Surrogate-model predictions

Formula & Functional & Remark & Work per unit area to separate the interface into two free surfaces [J/m^2] \\
\hline
rhombohedral LaAlO$_{3}$(10$\bar{1}$4)/Te(10$\bar{1}$0) & ML-estimated r²SCAN+rVV10 & - & 0.39 \\
YCo$_{5}$(10$\bar{1}$0)/Ta$_{2}$N(10$\bar{1}$0) & ML-estimated r²SCAN+rVV10 & - & 4.39 \\
SrTe(100)/NaI(110) & ML-estimated r²SCAN+rVV10 & - & 0.3 \\
HfC(100)/PbTi$_{3}$O$_{7}$(001) & ML-estimated r²SCAN+rVV10 & this method failed a lab check: work of separation & 1.75 \\